Estimates for ideal, clean interfaces

Within ML-r2SCAN+rVV10, I4/mmm TaNi2(110) on P63/mmc C(0001) is found to have an interfacial work of separation of 0.81 J m⁻². Fm-3m Co(100) on Fm-3m DyH2(111) was studied in ML-r2SCAN+rVV10, where its interfacial work of separation equals 2.42 J m⁻². Within ML-r2SCAN+rVV10, a film of Cmcm Hf₃AlN(001) on P6₃mc gallium nitride (0001)B (remark: this method failed a lab check: work of separation) is found to have an interfacial work of separation of 3.33 J m⁻². a film of Fm-3m nickel disilicide (111) on P-3m1 dititanium oxide (0001) was studied in ML-r2SCAN+rVV10, where its interfacial work of separation equals 4.03 J m⁻². a film of R-3c aluminum fluoride (01-12) on I4/mmm OsAl₂(001) was studied in ML-r2SCAN+rVV10, where its interfacial work of separation equals 0.68 J m⁻². Pm-3m PrMg(110) on Pmc21 ScAlN2(110) [wurtzite (10-10)] was studied in ML-r2SCAN+rVV10 (remark: this method failed a lab check: work of separation), where its interfacial work of separation equals 1.76 J m⁻². Pnma LaInO3(100) on P-4m2 InGaAs2(100) [zincblende (110)] was studied in ML-r2SCAN+rVV10, where its interfacial work of separation equals 1.31 J m⁻². Pm-3m HfRu(100) on P-3m1 SrMg2Sb2(0001) was studied in ML-r2SCAN+rVV10 (remark: this method failed a lab check: work of separation), where its interfacial work of separation equals 2.45 J m⁻².